Task: estimate the ML-r²SCAN+rVV10 result for Ba2AgBi3 in Fmmm.
Answer: electronic density of states N(EF) with SO coupling 0.365 per eV per atom

Q: What does ML-r²SCAN+U give for Ba5Ti4TaZn15 in Cmmm?
A: The electronic density of states N(EF) with SO coupling is 0.508 per eV per atom.

Task: estimate the ML-DFT (r2SCAN) result for Sc₂Nb₄Ga₃C₃ in C2/c, No. 15.
Answer: electronic density of states N(EF) with SO coupling 0.414 per eV per atom

Task: estimate the ML-DFT (r2SCAN) result for BaZnNiPt in P3m1.
Answer: electronic density of states N(EF) with SO coupling 0.551 per eV per atom

Task: estimate the ML-DFT (r2SCAN) result for Hf₆AlBi in Amm2, No. 38.
Answer: electronic density of states N(EF) with SO coupling 0.613 per eV per atom

Q: What does ML-r²SCAN+rVV10 give for Ge₄SnTe₅ in C2/m, No. 12?
A: The electronic density of states N(EF) with SO coupling is 0.0056 per eV per atom.

Q: What does ML-DFT (r2SCAN) give for Ti₈Pt₅Be₁₁ in Pmm2, No. 25?
A: The electronic density of states N(EF) with SO coupling is 0.386 per eV per atom.

Task: estimate the ML-DFT (r2SCAN) result for IrNiPtZn in F4̄3m, No. 216.
Answer: electronic density of states N(EF) with SO coupling 0.74 per eV per atom

Q: What does ML-DFT (r2SCAN) give for Mn2Pt9Sn in P4/mmm?
A: The electronic density of states N(EF) with SO coupling is 0.71 per eV per atom.

Task: estimate the ML-DFT (r2SCAN) result for Ti8BeBi2 in P-4b2.
Answer: electronic density of states N(EF) with SO coupling 0.69 per eV per atom

Task: estimate the ML-DFT (r2SCAN) result for ZnRh₄Sn₂ in R3̄m, No. 166.
Answer: electronic density of states N(EF) with SO coupling 0.364 per eV per atom

Q: What does ML-DFT (r2SCAN) give for Y4Ga7SnPd6 in P2/m?
A: The electronic density of states N(EF) with SO coupling is 0.464 per eV per atom.

Q: What does ML-DFT (r2SCAN) give for Sc₄Cu₂AuZn in R3̄m, No. 166?
A: The electronic density of states N(EF) with SO coupling is 0.638 per eV per atom.

Task: estimate the ML-DFT (r2SCAN) result for Zr₂V₁₁ in R3̄m, No. 166.
Answer: electronic density of states N(EF) with SO coupling 1.10 per eV per atom

Task: estimate the ML-DFT (r2SCAN) result for Ca₃Ni₂Sn₃ in Pm, No. 6.
Answer: electronic density of states N(EF) with SO coupling 0.519 per eV per atom

Task: estimate the ML-DFT (r2SCAN) result for Ta₄W₂Mo₃ in I4/mmm, No. 139.
Answer: electronic density of states N(EF) with SO coupling 0.570 per eV per atom

Task: estimate the ML-DFT (r2SCAN) result for Fe₃Pd₆Pt₂AuN₃ in P4/mmm, No. 123.
Answer: electronic density of states N(EF) with SO coupling 0.496 per eV per atom

Q: What does ML-DFT (r2SCAN) give for Sr₂Ga₃SnGe₄ in P4̄m2, No. 115?
A: The electronic density of states N(EF) with SO coupling is 0.292 per eV per atom.

Task: estimate the ML-r²SCAN+rVV10 result for La₆GeSb₂Se₃ in C2/m, No. 12.
Answer: electronic density of states N(EF) with SO coupling 0.344 per eV per atom

Task: estimate the ML-DFT (r2SCAN) result for ThCo₂Si₂ in I4/mmm, No. 139.
Answer: electronic density of states N(EF) with SO coupling 0.525 per eV per atom

Task: estimate the ML-DFT (r2SCAN) result for La₆MgSb₂ in P6̄2m, No. 189.
Answer: electronic density of states N(EF) with SO coupling 0.74 per eV per atom

Q: What does ML-DFT (r2SCAN) give for La₃MnGa₉Fe₆Sn₃ in Amm2, No. 38?
A: The electronic density of states N(EF) with SO coupling is 0.449 per eV per atom.

Q: What does ML-DFT (r2SCAN) give for Mg₂ZrMo₆W₃ in P4/nmm, No. 129?
A: The electronic density of states N(EF) with SO coupling is 0.494 per eV per atom.

Task: estimate the ML-DFT (r2SCAN) result for Y2ZnSi in P21/m.
Answer: electronic density of states N(EF) with SO coupling 0.636 per eV per atom